an ML model of a learned potential predicts that amorphous Al57As37Y6 oxide has a density of 3.44 g/cm³.
an ML model of a learned potential predicts that amorphous Se$_{0.2}$S$_{0.8}$ has a density of 2.42 g/cm³.